## AgGdCl4 (101) surface (I4_1/a), from the bulk band edges
ML-r²SCAN results
conduction band minimum below the vacuum level: 4.23 eV